{"compound": "lithium tantalate (101̄0) covered by cobalt aluminide (110)", "method": "ML-r2SCAN+rVV10 with HSE06 band edges", "φBn [eV]": 1.23}
{"compound": "Co₃F₅In₂O₁₁Te₃", "space_group": "P2₁/m", "method": "ML-hybrid DFT (HSE06)", "estimated E_gap [eV]": 4.12}
{"compound": "Al₂F₁₁KSr₂", "space_group": "I4/mmm", "method": "ML-DFT (r2SCAN)", "formation energy from the elements [eV/atom]": -3.91}
{"compound": "ordered Ga₀.₅Al₀.₅Se₀.₅S₀.₅", "space_group": "P3m1", "system": "Al-on-Se antisite, growth conditions most conducive to defect formation", "method": "ML-r2SCAN+rVV10 with HSE06 band edges", "remark": "further charges may be stable", "defect formation energy E^f for a mid-gap Fermi level [eV]": 2.83}
{"compound": "Mn₂NiSe₄ (2L)", "method": "ML-r2SCAN+rVV10", "remark": "this method failed a lab check", "work of adhesion [J m⁻²]": 0.471}
{"compound": "junction between ZnCdSe (Zn fraction 0.25) and In₀.₈₇₅Al₀.₁₂₅As₀.₈₇₅Sb₀.₁₂₅, strained to CdS (110)", "method": "ML-HSE06 + SOC", "remark": "this method failed a lab check", "valence-band edge of the first layer above that of the second layer [eV]": -1.07}
{"compound": "InRhV", "space_group": "P6̄2m", "method": "ML-DFT (r2SCAN)", "formation energy from the elements [eV/atom]": -0.29}
{"compound": "Cd₃S₄Sn", "space_group": "I4̄2m", "method": "ML-DFT (r2SCAN)", "remark": "without LO-TO splitting", "highest Γ-point phonon frequency [cm^-1]": 278}
{"compound": "OScSi", "space_group": "R3̄m", "method": "ML-hybrid DFT (HSE06)", "estimated E_gap [eV]": 0.74}
{"compound": "amorphous AlHfYSiOxNy (Al:Hf:Y:Si = 45:32:14:9, O:N = 50:50)", "method": "ML-r2SCAN+rVV10", "remark": "a learned potential made the glass", "material density [g/cm³]": 5.96}
{"compound": "ruthenium/InAlP₂ (001)", "method": "ML-DFT (r2SCAN)", "interfacial energy σ [J m⁻²]": 0.74}
{"compound": "rhombohedral bismuth (011̄2)/β-BiF₃ (010) interface", "method": "ML-r2SCAN+rVV10 with HSE06 band edges", "remark": "this method failed a lab check", "φBn [eV]": 0.96}
{"compound": "Ba2CuTeO6", "space_group": "I4/mmm", "system": "(112) surface", "method": "ML-DFT (r2SCAN)", "ionization potential (IP) [eV]": 5.81}
{"compound": "Rb₃Se₃TaTe", "space_group": "R3m", "method": "ML-r2SCAN+rVV10", "modulus of rigidity [GPa]": 6.4}
{"compound": "C₄H₁₆Cl₂CuN₄O₈", "space_group": "P1̄", "method": "ML-r2SCAN+rVV10", "formation energy from the elements [eV/atom]": -0.50}
{"compound": "LuFeCoGe2", "space_group": "P4/nmm", "system": "(001) surface", "method": "ML-DFT (PBEsol)", "surface energy γ [J m⁻²]": 1.73}
{"compound": "LaMg3InAs4", "space_group": "P3m1", "system": "La vacancy, in the growth that favours it most", "method": "ML-r2SCAN with HSE06 band edges", "remark": "further charges may be stable", "defect formation energy E^f for a mid-gap Fermi level [eV]": 2.20}
{"compound": "B-terminated ditantalum boride (001) covered by cadmium (0001)", "method": "ML-r2SCAN+rVV10", "remark": "this method failed a lab check", "interfacial work of separation [J m⁻²]": 1.95}
{"compound": "LiP₃Zn₄", "space_group": "Cmcm", "system": "temperature: 300", "method": "ML-DFT (r2SCAN)", "isotropic average of the lattice thermal conductivity tensor at 300 K without isotopic disorder (phonon Boltzmann equation, r2SCAN meta-GGA) [W/m-K]": 1.97}
{"compound": "amorphous Se49Zn42Ga9 oxide", "method": "ML-r2SCAN with HSE06's shift", "remark": "a learned potential made the glass; this method failed a lab check", "estimated optical gap E_opt from Tauc extrapolation [eV]": 4.14}
{"compound": "AuTeZr(111) slab", "space_group": "F4̄3m", "method": "ML-RPBE", "RPBE Ead(CO) [eV]": -1.04}
{"compound": "Ca3MnSc3Se8", "space_group": "R3m", "method": "ML-hybrid DFT (HSE06)", "estimated E_gap [eV]": 0.00}
{"compound": "diamond-structured carbon (001) covered by rhodium (111)", "method": "ML-r2SCAN+rVV10 with HSE06 band edges", "φBn [eV]": 4.51}
{"compound": "CsO₂Sc(110) slab", "space_group": "I4̄2d", "method": "ML-r2SCAN+rVV10", "surface energy γ [J m⁻²]": 1.06}
{"compound": "calcium(202̄3) slab", "space_group": "P6₃/mmc", "method": "ML-DFT (r2SCAN)", "surface energy γ [J m⁻²]": 0.53}
{"compound": "silver", "space_group": "Fm3̄m", "system": "V in dilute solid solution", "method": "ML-DFT (r2SCAN)", "solution energy referenced to the solute's elemental chemical potential [eV]": 1.01}
{"compound": "skutterudite iridium triarsenide (100) deposited on wurtzite-stannite copper zinc silicon sulfide (010)", "method": "ML-r2SCAN+rVV10 with HSE06 band edges", "valence-band edge of the film above that of the substrate [eV]": 1.41}
{"compound": "CsTlAl2Cl8", "space_group": "P-3", "method": "ML-r2SCAN+rVV10", "conduction-band effective mass [m₀]": 1.09}
{"compound": "Al0.875Ga0.125Sb/In0.625Al0.375As on In0.75Al0.25As(001)", "method": "ML-HSE06 + SOC", "remark": "this method failed a lab check", "conduction-band edge of the second layer above that of the first layer [eV]": -0.73}
{"compound": "ML bismuth selenide supported on Ti₃C₂Cl₂", "method": "ML-r2SCAN+rVV10 with HSE06 band edges", "remark": "this method failed a lab check", "φBn [eV]": -0.62}
{"compound": "trigonal tin disulfide (0001) grown on hexagonal BaAg₅ (0001)", "method": "ML-r2SCAN+rVV10", "remark": "this method failed a lab check", "interfacial work of separation [J m⁻²]": 1.30}
{"compound": "Fe2MnGa", "space_group": "P4/mmm", "method": "ML-DFT (r2SCAN)", "electrical resistivity at 300 K [μΩ·cm]": 25.1}